Estimates from a network trained on simulations for materials that may not exist (not calculations).

- cubic magnesium oxide (100) with an orthorhombic chromium sulfide bromide (001) overlayer: ML-r2SCAN+rVV10 with HSE06 band edges valence band offset of CrSBr with respect to MgO -0.4 eV
- P-4m2 HgCdTe2(100) [zincblende (110)] on P4/nmm Ba2OTe(001): ML-r2SCAN+rVV10 with HSE06 band edges valence band offset of HgCdTe2 with respect to Ba2OTe 0.5 eV
- tetragonal tellurium dioxide (101) with a cubic rubidium hexachloroplumbate (100) overlayer: ML-r2SCAN+rVV10 with HSE06 band edges valence band offset of Rb2PbCl6 with respect to TeO2 -0.4 eV
- orthorhombic gold(III) oxide (010) with a cubic lead sulfide (100) overlayer: ML-r2SCAN+rVV10 with HSE06 band edges valence band offset of PbS with respect to Au2O3 1.2 eV
- Fm-3m CaF2(111) on Pm-3m BaSnO3(100): ML-r2SCAN+rVV10 with HSE06 band edges valence band offset of CaF2 with respect to BaSnO3 -2.9 eV
- rhombohedral ferric oxide (0001) with a cubic strontium fluoride (111) overlayer: ML-r2SCAN+rVV10 with HSE06 band edges valence band offset of SrF2 with respect to Fe2O3 -3.3 eV
- orthorhombic Ge2ON2(110) with a monoclinic tantalum pentoxide (100) overlayer: ML-r2SCAN+rVV10 with HSE06 band edges valence band offset of Ta2O5 with respect to Ge2ON2 -0.4 eV
- trigonal silica(10-11) with a trigonal CaCd2As2(10-11) overlayer, coincidence cell 3: ML-r2SCAN+rVV10 with HSE06 band edges valence band offset of CaCd2As2 with respect to SiO2 4.3 eV
- F-43m ZnS(100) on I-42d CuGaS2(101): ML-r2SCAN+rVV10 with HSE06 band edges valence band offset of ZnS with respect to CuGaS2 -0.8 eV
- F-43m AlAs(111)A on R-3c Fe2O3(10-11): ML-r2SCAN+rVV10 with HSE06 band edges valence band offset of AlAs with respect to Fe2O3 1.9 eV
- cubic lead selenide (111) with a tetragonal platinum(II) sulfide (101) overlayer: ML-r2SCAN+rVV10 with HSE06 band edges valence band offset of PtS with respect to PbSe -0.7 eV
- R-3m RbDyO2(0001) on P-3m1 La2O3(0001): ML-r2SCAN+rVV10 with HSE06 band edges (remark: 4f levels left out) valence band offset of RbDyO2 with respect to La2O3 3.9 eV